Calculated results with some random noise added

| Formula | Space group | Case | Functional | Remark | Result |
|---|---|---|---|---|---|
| CaF2 | Fm-3m | O_F-H_i pair | approximate HSE06 | the host may rearrange around O_F(+1) | binding energy (attraction positive) for O_F(+1) + H_i(+1) → O_F–H_i(+2) -0.31 eV |
| Ge-I | - | B on Ge's site next to Sb on Ge's site | approximate HSE06 | - | binding energy for E_F pinned at the valence band's top -0.19 eV |
| zinc-blende GaAs | F-43m | complex of In substituting for Ga and one Si atom in place of a host As atom at nearest-neighbour separation | approximate HSE06 | - | binding energy of the pair in charge state -1 0.04 eV |
| HfZrO4 | Pc | O monovacancy and the V_Zr defect side by side, an ordered alloy | approximate HSE06 | the host may rearrange around v_O–v_Zr(+1); the host may rearrange around v_O–v_Zr(0) | +1/0 ionization level above the VBM 1.44 eV |
| zinc-blende GaP | F-43m | vacancy of Ga next to a vacancy of P | approximate HSE06 | - | location of ε(-2/-3) above the valence band edge 2.3 eV |
| wurtzite GaN | P63mc | single Si atom replacing Ga in the first coordination shell of the N monovacancy | approximate HSE06 | Si_Ga–v_N(+4) may not be converged | stabilization energy of the pair in Si_Ga(+1) + v_N(+3) → Si_Ga–v_N(+4) -1.48 eV |
| Au | Fm-3m | Zr migration by the vacancy mechanism, fcc, on Au's site, paired with a vacancy of Au | approximate r2SCAN | - | long-range migration barrier (in all three dimensions) 1.2 eV |
| cubic Sc2O3 | Ia-3 | F_O-V_Sc complex | approximate HSE06 | - | binding energy (Fermi level at mid-gap) 1.4 eV |
| GeO2 | P42/mnm | interstitial Na diffusion, rutile, charge +1 | approximate HSE06 | - | activation energy for migration (along [0 0 1]) 0.02 eV |
| β-Ga2O3 | - | S on O's site next to Ti on Ga's site | approximate HSE06 | - | energy of the +3/+1 transition above the valence band top 1.01 eV |
| zircon, ZrSiO4 | - | V_O defect immediately neighbouring the P-on-Si substitution | approximate HSE06 | - | Fermi-level-dependent binding energy at mid-gap 0.75 eV |
| 4H-SiC | - | first-neighbour pair formed by Sc substituting for Si and O at an interstitial site | approximate HSE06 | - | fixed-charge binding energy for Sc_Si(0) + O_i(0) → Sc_Si–O_i(0) 1.34 eV |
| TiO2 | - | Ge in interstitial configuration carrying total charge +4, anatase | approximate HSE06 | - | rate-limiting migration barrier (in all three dimensions) 1.32 eV |
| cubic BN | - | Br_int in charge state -1 | approximate HSE06 | - | rate-limiting migration barrier (in all three dimensions) 4.1 eV |
| baddeleyite (ZrO2) | - | Ge on Zr's site next to a vacancy of Zr | approximate HSE06 | the host may rearrange around Ge_Zr–v_Zr(0); the host may rearrange around v_Zr(0); v_Zr can rearrange into a lower defect | binding energy of the neutral pair 1.13 eV |
| fcc Cu | - | Ta on Cu moving with a neighbouring V_Cu | approximate r2SCAN | - | migration barrier (in all three dimensions) 0.54 eV |
| alpha-Al2O3 | R-3c | C_O-Y_Al pair | approximate HSE06 | the host may rearrange around C_O–Y_Al(+2) | transition level above valence band (+2/+1) 3.57 eV |
| crystalline InGaZnO4, with Ga and Zn ordered in rows | - | Ga_Zn-V_In complex | approximate HSE06 | the host may rearrange around Ga_Zn–v_In(+1); Ga_Zn–v_In can rearrange into a lower defect; the host may rearrange around v_In(0) | stabilization energy of the pair in Ga_Zn(+1) + v_In(0) → Ga_Zn–v_In(+1) -0.04 eV |
| SnO2 | P42/mnm | H_i with charge +1, rutile | approximate r2SCAN | - | diffusion barrier (along [0 0 1]) 1.21 eV |
| wurtzite AlN | - | Ca_Al substitution next to Li substituting for Al | approximate HSE06 | - | binding energy of the pair in charge state -3 -0.98 eV |
| bixbyite In2O3 | Ia-3 | Ga on the In sublattice as a nearest neighbour of C substituting for O | approximate HSE06 | - | transition level above valence band (+4/+3) 2.39 eV |
| silicon | - | 0 state of the Fe interstitial, unpaired electrons: 2 | approximate HSE06 | - | kinetic barrier to long-range diffusion (in all three dimensions) 0.33 eV |
| hexagonal La2O3 | - | Al on La's site next to a vacancy of La | approximate HSE06 | Al_La–v_La can rearrange into a lower defect | energy gain upon Al_La(0) + v_La(-3) → Al_La–v_La(-3) 0.25 eV |
| C | Fd-3m | substitutional Be on the C sublattice paired with Si at a C site | approximate HSE06 | - | reaction energy gain for Be_C(-1) + Si_C(0) → Be_C–Si_C(-1) 0.31 eV |